Estimates for ideal, clean interfaces

[ML-estimated r2SCAN+rVV10] PtSi(100) (Pnma)/Ba3P4(010) (Fdd2) interface (remark: this method failed a lab check: work of separation): W_sep = 1.5 J m⁻²
[ML-estimated r2SCAN+rVV10] P63/mmc Co(10-10) on R-3c NaNO3(11-20) (remark: this method failed a lab check: work of separation): W_sep = 0.7 J m⁻²
[ML-estimated r2SCAN+rVV10] Pm-3m SrMg(110) on Im-3m Ta(110): W_sep = 2.2 J m⁻²
[ML-estimated r2SCAN+rVV10] Nb(100) (Im-3m)/Ni(111) (Fm-3m) interface: W_sep = 4.3 J m⁻²
[ML-estimated r2SCAN+rVV10] Lu(0001) (P63/mmc)/CuAlTe2(103) (I-42d) interface (remark: this method failed a lab check: work of separation): W_sep = 2.2 J m⁻²
[ML-estimated r2SCAN+rVV10] PrHg(111) (Pm-3m)/ZrMo2(111) (Fd-3m) interface: W_sep = 3.6 J m⁻²
[ML-estimated r2SCAN+rVV10] Ir(111) (Fm-3m)/Pb(110) (Fm-3m) interface: W_sep = 2.5 J m⁻²
[ML-estimated r2SCAN+rVV10] P63/mmc Sm(0001) on C2/c SrAl4O7(100) (remark: this method failed a lab check: work of separation): W_sep = 1.3 J m⁻²
[ML-estimated r2SCAN+rVV10] HfSi2(010) (Cmcm)/Mo2N(100) (I41/amd) interface: W_sep = 3.6 J m⁻²
[ML-estimated r2SCAN+rVV10] R-3m Bi(0001) on Im-3m V(100): W_sep = 1.9 J m⁻²
[ML-estimated r2SCAN+rVV10] MoN(11-20) (P63mc)/Fe(110) (Im-3m) interface: W_sep = 3.8 J m⁻²
[ML-estimated r2SCAN+rVV10] I4/m Nb5Te4(100) on R-3m Ba3V2O8(0001) (remark: this method failed a lab check: work of separation): W_sep = 0.2 J m⁻²
[ML-estimated r2SCAN+rVV10] Cu2CdSnTe4(001) (I-42m)/Ba2PbO4(001) (I4/mmm) interface: W_sep = 0.7 J m⁻²
[ML-estimated r2SCAN+rVV10] Ti3Al(20-21) (P63/mmc)/Ta2C(0001) (P-3m1) interface: W_sep = 4.9 J m⁻²
[ML-estimated r2SCAN+rVV10] NbB2(0001) (P6/mmm)/HoTl(110) (Pm-3m) interface: W_sep = 3.5 J m⁻²
[ML-estimated r2SCAN+rVV10] B6As(10-11) (R-3m)/ZnS(110) (F-43m) interface: W_sep = 2 J m⁻²